Estimated by a model fitted to DFT

At the ML-DFT-HSE06 level, La on Hf's site next to a vacancy of Hf in monoclinic HfO2 [P21/c] (remark: shallow levels aren't counted) shows a (-/3-) thermodynamic transition level above the valence band edge of 2.14 eV.

According to ML-predicted DFT-HSE06, the sodium interstitial paired with lithium incorporated on the aluminum sublattice in θ-alumina [C2/m] has a binding energy E_b for Li_Al (q = -1) + Naᵢ (q = +1) ⇌ (Li_Al-Naᵢ) (q = 0) (positive if bound) of 1.18 eV.